formula  space group  system  method  unrelaxed E_form [eV]
orthorhombic ThW2O8  Pmn21, #31  neutral Th monovacancy, Th-rich conditions  ML-r2SCAN  19.8